Estimates, from a fitted model

Table. ML-estimated formation enthalpy [eV/atom].
Mg2MnO4 = -2.6
SAl6 (Fm-3m) = -0.25
Mg0.5Ni0.5Te = -0.57
Hf4Fe2N = -0.69
Tl4Ag3Sn2F15 = -2.0
SrCu3 = -0.05
Ca3Hf (P63/mmc) = 0.05
Fe2.4Co0.6P1.098 = -0.40
La5In4 (Pnma) = -0.56
RuGe2 = -0.27
BrH2 = -0.22
NdIO = -3.0
AgBiO2 = -0.8
NiSn40Rh5 = -0.21
RbBrO2F2 = -1.2
LiSnNO = -1.2
gadolinium disilicide = -0.61
Ba3HO7 = -2.0
Tl6SeBr4 (P4/mnc) = -0.74
NdTl9Te6 = -0.49
TiBa = 0.10
C2Pd = 0.34
BaNi3 = -0.07
Li3DyIn12S21 = -1.0